Surrogate-model predictions

According to ML-estimated HSE06, an O(i)-F(i) pair in 3C-silicon carbide (F-43m) (remark: shallow levels aren't counted) has a (+1/-1) charge transition level above the VBM of 1.05 eV.
According to estimated HSE06, a Ta(Hf)-Cd(Hf) pair in monoclinic hafnium oxide (P21/c) (remark: shallow levels aren't counted) has a (-2/-3) charge transition level above the VBM of 5.6 eV.
At the ML-estimated HSE06 level, a Se(O)-Li(Al) pair in sapphire (alumina) (remark: shallow levels aren't counted) shows a (-1/-2) charge transition level above the VBM of 3.26 eV.